Output of a DFT surrogate for materials that may not exist (not first-principles results)

[ML-r2SCAN] (20-1)-oriented monoclinic Ga3ZnY3 surface [#12]: vacuum work function = 2.97 eV
[ML-r2SCAN] amorphous SiO2/HfO2 with a mixed-oxide dipole layer (50% P, 50% Zr) (remark: a learned potential made the glass; this method failed a lab check; the HfO2 is largely crystalline): ΔVT = -0.293 V
[ML-r2SCAN] trigonal Al2Ca2SrN4 [#164]: bulk modulus B = 122 GPa
[ML-r2SCAN+rVV10 with HSE06 band edges] GeAsSe (001) covered by Bi2TeO6 (010): band offset VBM(Bi2TeO6) − VBM(GeAsSe) = -0.98 eV